Surrogate-model predictions

crystal & space group & system & method & pair binding energy (positive if bound) for $\mathrm{B_{C}}^{0}$ + $\mathrm{Fe_{i}}^{+}$ ⇌ ($\mathrm{B_{C}}$-$\mathrm{Fe_{i}}$)$^{+}$ [eV] \\
\hline
4H-SiC & P63mc & B on C's site next to interstitial Fe & ML-estimated HSE06 & 1.71 \\